ML-r²SCAN+rVV10 gives La3AsTe2 (Immm) a plasma frequency of 3.96 eV.